Estimated by a model fitted to DFT

compound  functional  remark  result
cubic Ge(110) on top of orthorhombic AgCuS(010)  ML-r2SCAN+rVV10  -  work of separation (WoS) 1.3 J/m^2
Pm-3m ZrRh3(111) on Fm-3m CeO2(110)  ML-r2SCAN+rVV10  this method failed a lab check: work of separation  work of separation (WoS) 1.95 J/m^2
cubic Ba<sub>3</sub>SnO(111) on top of B32 LiGa(111)  ML-r2SCAN+rVV10  -  work of separation (WoS) 1.11 J/m^2
body-centered cubic Mo(111) on top of hexagonal Sc<sub>5</sub>Ge<sub>3</sub>(10-10)  ML-r2SCAN+rVV10  -  work of separation (WoS) 3.58 J/m^2
cubic ZrIr<sub>3</sub>(100) on top of cubic Xe(100)  ML-r2SCAN+rVV10  this method failed a lab check: work of separation  work of separation (WoS) 0.29 J/m^2
hexagonal NbB<sub>2</sub>(0001) on top of rhombohedral LaAlO<sub>3</sub>(11-20)  ML-r2SCAN+rVV10  this method failed a lab check: work of separation  work of separation (WoS) 2.04 J/m^2
Al<sub>3</sub>Sc(111) on top of ZrO<sub>2</sub>(001) (baddeleyite structure)  ML-r2SCAN+rVV10  this method failed a lab check: a work of adhesion's change between two substrates  interfacial cleavage energy 1.54 J/m^2
cubic ScAl<sub>3</sub>(110) on top of cubic ScSb(100)  ML-r2SCAN+rVV10  -  work of separation (WoS) 1.56 J/m^2